Estimates, from a fitted model

For each compound: ML-estimated volume per atom [Å³]; ML-estimated fusion temperature [K]; ML-estimated bulk modulus K [gigapascals]; ML-estimated linear thermal expansion coefficient [10⁻⁶/K]
RbAl3Se8O21, 14.30 877 34.2 19.5
Zn2I3Mo3O16, 14.33 936 40.8 16.7
Sr2H3Br, 18.10 1193 36.6 20.1
Mg3CoH6, 9.04 1014 63 16.6
VPd, 14.08 1841 191 9.9
Sr3P3BrO10, 14.87 1584 73 16.3
Tb10Cr6Cd3Ag2S28, 21.0 1597 85 8.5
PrFe4Cd3O12, 11.30 1559 179 8.8